Surrogate-model predictions

Crystal & Symmetry & System & Functional & Result \\
\hline
α-Al2O3 & - & Ca on the Al site next to Zn at an Al site & ML-estimated HSE06 & charge-neutral pair binding energy 0.58 eV \\
bixbyite In2O3 & - & Be_i-Be_i complex & surrogate HSE06 & binding energy (positive if they attract) (Fermi level at the host's own trapped hole's level) -1.24 eV \\
Hf0.5Zr0.5O2 in hafnia's polar orthorhombic form, with Hf and Zr in alternate (001) planes & - & S on the O sublattice and one Ge atom in place of a host Hf atom on neighbouring sites & surrogate HSE06 & binding energy (positive if they attract) (Ge_Hf(0) + S_O(+4) → Ge_Hf–S_O(+4)) 2.04 eV \\
3C-SiC & - & one Cl atom in place of a host Si atom and interstitial Cl side by side & ML-HSE06 & defect-pair binding energy for Cl_Si(0) + Cl_i(+1) → Cl_Si–Cl_i(+1) 2.05 eV \\
anatase TiO2 & - & B_Ti substitutional defect paired with substitutional Sn on the Ti site at nearest-neighbour distance & estimated HSE06 & equilibrium binding energy at the host's own trapped hole's level 0.36 eV \\
diamond & - & F_i-H_i pair & ML-predicted HSE06 & binding energy for F_i(-1) + H_i(+1) → F_i–H_i(0) 2.63 eV \\
bulk 2H-MoS2 & - & Li in place of one Mo atom next to a Na atom at an interstitial site & ML-predicted HSE06 & binding energy of the neutral pair 2.06 eV \\
InGaZnO4 & P2/m & As on In's site next to Ta on In's site, an ordered alloy & ML-estimated HSE06 & binding energy for E_F pinned at the valence band's top -0.8 eV \\
zinc-blende GaAs & - & complex of Te in place of one As atom and a Co interstitial & ML-predicted HSE06 & binding energy (positive if they attract) (Fermi level at mid-gap) -0.36 eV \\
hexagonal La2O3 & P-3m1 & Y-on-La substitution paired with the Li-on-La substitution at nearest-neighbour distance & ML-predicted HSE06 & neutral complex dissociation energy 0.36 eV \\
HfO2 & Pca21 & Lu on Hf's site next to interstitial Ni & ML-estimated HSE06 & binding energy, neutral complex from neutral partners 3.08 eV \\
rutile GeO2 & P42/mnm & Ni on Ge's site next to Si on Ge's site & ML-predicted HSE06 & energy released by the reaction Ni_Ge(-2) + Si_Ge(0) → Ni_Ge–Si_Ge(-2) 0.09 eV \\
ceria (CeO2) & Fm-3m & B on Ce's site next to interstitial Ni & ML-estimated HSE06 & defect-pair binding energy for B_Ce(+1) + Ni_i(+3) → B_Ce–Ni_i(+4) 1.99 eV \\
wurtzite ZnO & - & substitutional barium on the zinc sublattice paired with a beryllium atom at an interstitial site & ML-predicted HSE06 & binding energy associated with Ba_Zn(0) + Be_i(+2) → Ba_Zn–Be_i(+2) 0.22 eV \\
cubic Sc2O3 & Ia-3 & substitutional P on the Sc site in the first coordination shell of the H_i defect & ML-predicted HSE06 & reaction energy gain for P_Sc(+2) + H_i(-1) → P_Sc–H_i(+1) 2.27 eV \\
Cu2O & Pn-3m & Ba replacing a Cu atom next to Mn at a Cu site & estimated HSE06 & E_B (neutral) 0.24 eV \\
zinc-blende GaSb & - & interstitial Fe next to one Be atom in an interstitial position & ML-predicted HSE06 & binding energy for E_F pinned at the conduction band's bottom 0.39 eV \\
β-Ga2O3 & - & single Si atom replacing Ga adjacent to Ca substituting for Ga & estimated HSE06 & binding energy (positive if they attract) (Fermi level at mid-gap) 0.56 eV \\
α-quartz SiO2 & - & single Se atom replacing O paired with Mg substituting for Si at nearest-neighbour distance & ML-HSE06 & E_B (neutral) 4.14 eV \\
germanium & - & S_Ge substitution next to a Na atom at an interstitial site & ML-predicted HSE06 & complex binding energy with E_F at the valence band's top -0.11 eV \\
α-GaN & - & 1NN complex of Mg at a site normally held by Ga with a single Cu interstitial & ML-estimated HSE06 & binding energy for all-neutral constituents 3.95 eV \\
cubic BAs & F-43m & V_B-F_i pair & ML-HSE06 & stabilization energy of the pair in v_B(-1) + F_i(+1) → v_B–F_i(0) 2.64 eV \\
hexagonal BN & - & complex of substitutional aluminum on the boron site and an interstitial vanadium atom & ML-DFT-HSE06 & pairing energy (positive if bound) for Al_{B}^0 + vanadium_{i}^+ ⇌ (Al_{B}–vanadium_{i})^+ 1.11 eV \\
rutile SnO2 & - & K_i defect as a nearest neighbour of the Mn-on-Sn substitution & estimated HSE06 & pair binding energy for a Fermi level at the conduction band's bottom 0.74 eV \\
monoclinic ZrO2 & - & Sn replacing a Zr atom paired with a vacant O site & ML-predicted HSE06 & fixed-charge binding energy for Sn_Zr(0) + v_O(+2) → Sn_Zr–v_O(+2) 0.42 eV \\
zinc-blende ZnSe & - & complex of a nitrogen atom occupying a selenium site and a Ti_Zn substitution & ML-HSE06 & association energy for N_Se(-1) + Ti_Zn(+1) → N_Se–Ti_Zn(0) 0.8 eV \\
In0.5Ga0.5As, with In and Ga in alternate (001) planes (the real alloy is mostly random) & - & complex of Al replacing an In atom and C substituting for As & estimated HSE06 & binding energy (positive if they attract) (Al_In(0) + C_As(-1) → Al_In–C_As(-1)) -0.09 eV \\
β-Si3N4 & - & calcium substituting for silicon paired with an O_i interstitial & ML-HSE06 & association energy for Ca_Si(+1) + O_i(0) → Ca_Si–O_i(+1) 1.74 eV \\
rock-salt MgO & - & Hf on Mg's site next to interstitial H & ML-HSE06 & binding energy (positive if they attract) (Hf_Mg(+2) + H_i(-1) → Hf_Mg–H_i(+1)) 1.98 eV \\
2H-WS2 & - & Fe at an interstitial site in the first coordination shell of Ta substituting for W & ML-predicted HSE06 & charge-conserving binding energy for Ta_W(-1) + Fe_i(+2) → Ta_W–Fe_i(+1) 1.14 eV \\
ZnTe & F-43m & nearest-neighbour pair of Ta occupying one Zn site and one Co atom in an interstitial position & ML-estimated HSE06 & fixed-charge binding energy (q = 0) 0.74 eV \\
zinc-blende InP & - & first-neighbour pair formed by an interstitial H atom and Ga on the In sublattice & ML-predicted HSE06 & E_B (neutral) 0.24 eV \\